A fitted model's guesses (not first-principles results)

PtO2 [Pnnm], N on O's site
functional: ML-DFT-HSE06
remark: further charges may be stable
(-/0) thermodynamic transition level above the valence band edge: 1.84 eV

ZrO2 with a crystalline Be overlayer, with 2 O/nm² at the interface
functional: ML-DFT-r2SCAN
remark: a learned potential made the glass; this method failed a lab check
eWF: 3.75 eV

RhTi9Al2 intermetallic [P4/mmm, No. 123]
functional: ML-DFT-r2SCAN
estimated band gap: 0.00 eV

amorphous Co66Ta34 oxide
functional: ML-r²SCAN+rVV10
remark: a learned potential made the glass
per-atom formation energy: -2.33 eV per atom

amorphous Te62K25P13 oxide
functional: ML-r²SCAN with HSE06's shift
remark: a learned potential made the glass; this method failed a lab check
estimated Tauc-plot optical bandgap: 3.67 eV

In0.3125Ga0.6875P/Al0.625Ga0.375As0.75Sb0.25 on InAs0.4375P0.5625(110)
functional: ML-HSE06 + SOC
remark: this method failed a lab check
valence-band offset (In0.3125Ga0.6875P minus Al0.625Ga0.375As0.75Sb0.25): -0.19 eV

junction between BaTiO3 and YScO3 grown on LaAl0.75Lu0.25O3(001)
functional: an ML model of a dielectric-dependent hybrid + SOC
remark: this method failed a lab check
valence-band offset (BaTiO3 minus YScO3): 0.29 eV

Pt(001)/rutile-type SnO2(100)
functional: ML-r²SCAN+rVV10 with HSE06 band edges
electron Schottky barrier: 0.15 eV

Ca4Pd intermetallic [I41/amd, No. 141]
functional: ML-DFT-r2SCAN
plasma energy: 2.93 eV

LiSr3SbO6 [R-3c], interstitial Cu
functional: ML-DFT-HSE06
remark: further charges may be stable
(-/0) thermodynamic transition level above the valence band edge: 4.41 eV

Bi2O2Te(112)/BaZnF4(010) interface
functional: ML-r²SCAN+rVV10 with HSE06 band edges
valence-band offset (Bi2O2Te minus BaZnF4): 4.84 eV

RaIr2P2 (radium iridium phosphide) [P3221, No. 154]
functional: ML-DFT-r2SCAN
total (electronic + ionic) dielectric constant: 45.0

amorphous Zr45Ti24Sc16Hf15 oxide
functional: ML-r²SCAN+rVV10
remark: a learned potential made the glass
density: 5.57 g cm⁻³

ScAlN2(010) [wurtzite (10-10)]/TiNiSn(110) interface
functional: ML-r²SCAN+rVV10 with HSE06 band edges
valence-band offset (ScAlN2 minus TiNiSn): -1.98 eV

Sr3Cd2Mg2O5Se2 [I4/mmm]
functional: ML-DFT-HSE06
estimated band gap: 2.24 eV

cubic CdSe(100) on a SrCO3(001) substrate
functional: ML-r²SCAN+rVV10
remark: this method failed a lab check
work of separation W_sep: 0.54 J/m2